# Neural-network predictions for known or invented materials (not first-principles results)

ML-DFT (r2SCAN) gives W3Li3Na4O12Cl [P-43n, no. 218] an estimated band gap E_g of 5.62 eV.
ML-DFT (r2SCAN) predicts that Y6Mg11Co6Ni9Ag2 [P6/mmm] has an estimated band gap E_g of 0.00 eV.
ML-r2SCAN+rVV10 gives KSi3As3 [Pnma, no. 62] an estimated band gap E_g of 1.32 eV.
ML-r2SCAN+U gives CrSr3F8 [Pmmm, no. 47] an estimated band gap E_g of 2.48 eV.
ML-r2SCAN+rVV10 predicts that Nb2WO14S2 [P63/m, no. 176] has an estimated band gap E_g of 2.71 eV.
ML-r2SCAN+rVV10 predicts that In4Hg2As5Se [Cm, no. 8] has an estimated band gap E_g of 0.00 eV.
ML-DFT (r2SCAN) predicts that SnMg3Li2P4 [P-42m, no. 111] has an estimated band gap E_g of 1.29 eV.
ML-r2SCAN+rVV10 predicts that NbNa2S3 [P-4m2, no. 115] has an estimated band gap E_g of 0.00 eV.